Formula & Symmetry & Case & Functional & Remark & Result \\
\hline
MgPt2Ge2 & I4/mmm, #139 & - & ML-r2SCAN & - & intraband plasma frequency 5.45 eV \\
amorphous Al49Si46Ti5 oxide & - & - & ML-r2SCAN & a learned potential made the glass & static relative permittivity 6.12 \\
Sr6Ni8N5 & R-3m, #166 & - & ML-PBEsol & - & resistivity ρ at 300 K 32.4 μΩ·cm \\
Lu2CoGaO6 & Pmma, #51 & neutral vacancy on the O sublattice (VO), O-rich regime & ML-r²SCAN+rVV10 & - & E_form 4.26 eV \\
C-type lutetium(III) oxide & - & Lu diffusion via vacancies, ion charge: 3, path: the easiest & ML-r²SCAN on a learned potential's paths & - & migration energy ΔE_m 2.50 eV \\
K0.5Ag0.5TaO3/NaSbO3 heterojunction, coherently strained to (001)-oriented BaTiO3 & - & - & an ML model of a dielectric-dependent hybrid + SOC & this method failed a lab check & conduction-band edge of NaSbO3 above that of K0.5Ag0.5TaO3 -1.44 eV \\
YRh2B2 & I4/mmm, #139 & - & ML-PBEsol & - & compression modulus 177 GPa \\
Mo3Ga(110) deposited on AlGa3N4(010) [wurtzite (11-20)] & - & - & ML-r²SCAN+rVV10 & this method failed a lab check & work of separation (WoS) 3.13 J m⁻² \\
La2PdAuGa & P21/m & - & ML-r2SCAN & - & intraband plasma frequency 2.75 eV \\
MgBaO2 & P3m1, #156 & paired Mg-on-Ba and Ba-on-Mg antisites, charge: 0 & ML-r2SCAN & - & energy required to interchange two atoms on nearby lattice sites 2.12 eV \\
U10Pa5S6O3 & C2, #5 & - & ML-r2SCAN & - & predicted electronic band gap 0.00 eV \\
AlIBr2 & C2/m, #12 & (31-2) facet & ML-r²SCAN+rVV10 & - & surface energy per unit area 0.10 J m⁻² \\
amorphous Si41Zn28W16P15 oxide & - & - & ML-r2SCAN & a learned potential made the glass & static relative permittivity 6.31 \\
Mg3(BO3)P & P63/mmc, #194 & (11-24) facet & ML-r2SCAN & - & surface energy per unit area 1.19 J m⁻² \\
Cu2AuGa & I-4m2, #119 & - & ML-r2SCAN & - & predicted electronic band gap 0.00 eV \\
TiSi2 on N-terminated diamond(001) & - & - & ML-r²SCAN with HSE06 band edges & this method failed a lab check & n-type SBH 3.15 eV \\
BaBiSe3 & P212121, #19 & vacancy on the Ba sublattice (VBa), growth conditions giving the lowest defect formation energy & ML-r²SCAN with HSE06 band edges & further charges may be stable & defect formation energy at mid-gap 0.96 eV \\
amorphous Si–Ta–Ti–O–N (29.3 at.% Si, 4.8 at.% Ta, 2.6 at.% Ti, 38.6 at.% O and 24.7 at.% N) & - & - & an ML model of a learned potential & - & density 3.47 g/cm³ \\
Ba2SrFeN3 & P4/nmm, #129 & - & ML-r2SCAN & - & predicted electronic band gap 0.00 eV \\
Y2AgAuSe4 & P-6m2 & - & ML-HSE06 & - & predicted electronic band gap 2.39 eV \\
lanthanum zirconium oxide pyrochlore & - & Nb at the Zr position (NbZr) & ML-r²SCAN with HSE06 band edges & further charges may be stable & E(0/+) - E_VBM 4.17 eV \\
Sr2Pb3SnSe6 & C2/m, #12 & - & ML-r²SCAN+rVV10 & - & predicted electronic band gap 1.04 eV \\
HfSiS/1L α-In2Se3 (tetrahedral In down) & - & - & ML-r²SCAN+rVV10 & - & ideal work of separation (unrelaxed) 0.29 J m⁻² \\
In0.25Ga0.75As0.3125P0.6875/InAlAs (In content 43.75%) heterojunction, coherently strained to (001)-oriented In0.47Al0.53As & - & - & ML-HSE06 + SOC & this method failed a lab check & valence-band edge of In0.25Ga0.75As0.3125P0.6875 above that of In0.4375Al0.5625As 0.24 eV \\